Formula & Symmetry & Case & Theory & Result \\
\hline
(112) BaCo$_{2}$GeN surface & Cmcm, no. 63 & - & ML-r2SCAN meta-GGA & γ$_{surf}$ 0.77 J/m^2 \\
P in Cu at 700 K & - & - & ML-r2SCAN meta-GGA & Gibbs free energy of grain boundary segregation -0.85 eV \\
Bi$_{2}$Ge$_{3}$Se$_{6}$ & R$\bar{3}$m, no. 166 & neutral selenium vacancy (VSe), Se-rich limit & ML-r2SCAN meta-GGA & formation enthalpy 1.66 eV \\
Zr$_{2}$Si/CdZnTe$_{2}$(001) & - & - & ML-r2SCAN meta-GGA & interfacial energy γ 0.36 J/m^2 \\